ML-DFT (r2SCAN) predicts that BaRhZn2Ga [P4/mmm] has a bulk modulus of 72 GPa. ML-r2SCAN+rVV10 predicts that amorphous Ga19.3Zn14.1Al9.4O57.2 (remark: a learned potential made the glass) has a density of 4.78 g/cm³. ML-r2SCAN+rVV10 predicts that amorphous Al49Sn42In9 oxide (remark: a learned potential made the glass) has a density of 5.25 g/cm³. ML-r2SCAN+rVV10 predicts that hexagonal In10Si7Sb7P2 [P-62m] has a formation energy of -0.03 eV/atom. ML-r2SCAN and r2SCAN+rVV10 predicts that monoclinic Ho(OH)2Cl [P21/m] has a static dielectric constant of 9.3. ML-DFT (r2SCAN) gives Au and Ni on each other's sites in Sc6Ni2Au [Immm] (charge: 0) an energy to exchange two nearby atoms of 0.45 eV. ML-r2SCAN+rVV10 with HSE06 band edges gives hexagonal Zr5Al3C(10-10)/grossite CaAl4O7(110) (remark: this method failed a lab check) an electron barrier of 1.34 eV. ML-r2SCAN+U predicts that the (13-2) surface of SrCoF5 [C2/c] has a surface energy of 0.45 J/m2. ML-r2SCAN+rVV10 gives orthorhombic magnesium cadmium germanide (Mg2Cd4Ge3) [Immm] a formation energy of 0.01 eV/atom. ML-r2SCAN with HSE06 band edges predicts that Ni3B on Ge(110) (remark: this method failed a lab check) has an electron barrier of 0.54 eV. ML-r2SCAN+rVV10 predicts that C6H8Be2F6N4 [C2/c] has a hole mass of 3.9 m_e. ML-r2SCAN+rVV10 predicts that trigonal PtTeS [P3m1] has a bulk modulus of 54 GPa.